Machine-learning estimates, not calculations

## Fm-3m TiN(100) on Pm-3m AuZn(110)
ML-estimated r2SCAN+rVV10 results
work of separation: 1.53 J/m²

## Pm3̄m VIr₃(111)/Fm3̄m iridium(110) stack
ML-estimated r2SCAN+rVV10 results
work of separation: 5.23 J/m²

## I4/mmm La2BiO2(103) on P-4m2 Si3Ge(110) [diamond structure (100)]
ML-estimated r2SCAN+rVV10 results
remark: this method failed a lab check: work of separation
work of separation: 1.38 J/m²

## Pm3̄m praseodymium hexaboride (111)/I4/mmm indium(101) stack
ML-estimated r2SCAN+rVV10 results
work of separation: 1.06 J/m²

## F4̄3m silicon carbide (110)/Fm3̄m barium fluoride (111) stack
ML-estimated r2SCAN+rVV10 results
work of separation: 1.16 J/m²

## I4/mcm dizirconium silicide (001)/I4/mmm K₂MgH₄(001) stack
ML-estimated r2SCAN+rVV10 results
remark: this method failed a lab check: work of separation
work of separation: 0.61 J/m²

## silver(001) coating on B-terminated ditantalum boride (001)
ML-estimated r2SCAN+rVV10 results
remark: this method has passed no lab check, and failed one on pairs that react
work of separation: 2.72 J/m²

## Pm3̄m CoGa(110)/P4/mmm SrNb₄O₆(001) stack
ML-estimated r2SCAN+rVV10 results
work of separation: 1.49 J/m²

## P4/mmm titanium aluminide (001)/Cmc2₁ Ca₃Ti₂O₇(100) stack
ML-estimated r2SCAN+rVV10 results
remark: this method failed a lab check: work of separation
work of separation: 1.96 J/m²

## Fm-3m Pd(100) on I-4 Cu2ZnSnS4(100)
ML-estimated r2SCAN+rVV10 results
remark: this method failed a lab check: work of separation
work of separation: 2.44 J/m²

## Pnma titanium monosilicide (210)/P6₃mc zinc oxide (101̄0) stack
ML-estimated r2SCAN+rVV10 results
remark: this method failed a lab check: work of separation
work of separation: 1.91 J/m²

## Pm3̄m AuZn(100)/R3̄m bismuth(0001) stack
ML-estimated r2SCAN+rVV10 results
work of separation: 0.97 J/m²

## Fd3̄m TiW(100) [bcc (100)]/F4̄3m indium phosphide (110) stack
ML-estimated r2SCAN+rVV10 results
remark: this method failed a lab check: work of separation
work of separation: 3.27 J/m²

## Pm3̄m SrTl(110)/P6/mmm NbAu₂(112̄0) stack
ML-estimated r2SCAN+rVV10 results
work of separation: 2.36 J/m²

## R3̄m RbTbSe₂(0001)/R3̄m Bi₂GeTe₄(0001) stack
ML-estimated r2SCAN+rVV10 results
work of separation: 0.28 J/m²

## Pbcn dimolybdenum carbide (010)/P6₃/mmc nickel arsenide (101̄0) stack
ML-estimated r2SCAN+rVV10 results
work of separation: 2.85 J/m²

## I4̄ Cu₂ZnGeTe₄(100)/Pnnm iron diarsenide (101) stack
ML-estimated r2SCAN+rVV10 results
work of separation: 0.95 J/m²

## Pnma Sr3SiO(100) on Pm-3m CsAu(110)
ML-estimated r2SCAN+rVV10 results
work of separation: 0.66 J/m²

## CuPd(110) coating on PdCoO₂(011̄1)
ML-estimated r2SCAN+rVV10 results
remark: this method has passed no lab check, and failed one on pairs that react
work of separation: 2.41 J/m²

## I4/mmm VNi₃(101)/Cmcm zirconium pentatelluride (010) stack
ML-estimated r2SCAN+rVV10 results
work of separation: 2.2 J/m²

## Pmn2₁ tantalum iridium telluride (001)/P3̄m1 Ag₂BaS₂(0001) stack
ML-estimated r2SCAN+rVV10 results
remark: this method failed a lab check: work of separation
work of separation: 0.54 J/m²

## Pnma platinum monogermanide (101)/I4/mcm potassium azide (100) stack
ML-estimated r2SCAN+rVV10 results
remark: this method failed a lab check: work of separation
work of separation: 0.59 J/m²

## P6̄m2 tungsten mononitride (101̄2)/F4̄3m aluminum arsenide (100) stack
ML-estimated r2SCAN+rVV10 results
remark: this method failed a lab check: work of separation
work of separation: 3.15 J/m²

## Pm3̄m VRh₃(111)/I4/mmm tungsten disilicide (001) stack
ML-estimated r2SCAN+rVV10 results
work of separation: 4.83 J/m²